Neural-network predictions for possibly hypothetical materials

ML-r2SCAN+rVV10 run on Na2O2·8H2O (space group C2/c) finished: hole mass = 16 m_e
ML-r2SCAN+rVV10 run on CaAs2F12 (space group P-1, #2) finished: hole mass = 30 m_e
ML-r2SCAN+rVV10 run on ScNa3Br6 (space group P-31c, #163) finished: hole mass = 4 m_e
ML-r2SCAN+rVV10 run on CdZn4Te4S (space group Imm2) finished: hole mass = 0.5 m_e
ML-r2SCAN+rVV10 run on Tl2Ce2K5IBr12Cl2 (space group P4_2nm, #102) finished: hole mass = 2.1 m_e
ML-r2SCAN+U run on V3O2F5 (space group Immm) finished: hole mass = 9 m_e
ML-r2SCAN run on Hf2CrK2S6 (space group C2/m, #12) finished: hole mass = 7 m_e
ML-r2SCAN+U+rVV10 run on Bi3SeBr7 (space group Cm, #8) finished: hole mass = 2.4 m_e
ML-r2SCAN run on Ba3Pa2P2O5 (space group I4/mmm) finished: hole mass = 0.5 m_e
ML-r2SCAN+rVV10 run on RbSCN (space group Pnma, #62) finished: hole mass = 3 m_e
ML-r2SCAN run on TiLaF7 (space group P2_1, #4) finished: hole mass = 20 m_e
ML-r2SCAN+rVV10 run on K3ICl2 (space group P-3m1, #164) finished: hole mass = 2.9 m_e
ML-r2SCAN run on Mo2AgYbSe3O14 (space group P-1, #2) finished: hole mass = 12 m_e
ML-r2SCAN run on Fe3Cu6Sb4S12 (space group R3, #146) finished: hole mass = 4 m_e
ML-r2SCAN+rVV10 run on TlRbSe5 (space group Cm, #8) finished: hole mass = 0.8 m_e
ML-r2SCAN run on FrAuZrS3 (space group Cmcm) finished: hole mass = 0.6 m_e
ML-r2SCAN+rVV10 run on HgS8 (space group C2) finished: hole mass = 1.4 m_e
ML-r2SCAN+rVV10 run on GaScCa2Te5 (space group Cmc2_1, #36) finished: hole mass = 0.7 m_e
ML-r2SCAN+rVV10 run on CaRbCsBr4 (space group P-42c, #112) finished: hole mass = 4 m_e
ML-r2SCAN run on Th2CoSrN4 (space group Cmcm, #63) finished: hole mass = 4 m_e
ML-r2SCAN run on TlAl3As4O11 (space group P2_12_12_1, #19) finished: hole mass = 6 m_e
ML-r2SCAN+rVV10 run on CaSiS3 (space group P2_1/c, #14) finished: hole mass = 2.4 m_e
ML-r2SCAN run on xenotime-type LaPO4 finished: hole mass = 2.9 m_e
ML-r2SCAN run on Cu5K10Br3Cl2F15 (space group Aea2, #41) finished: hole mass = 4 m_e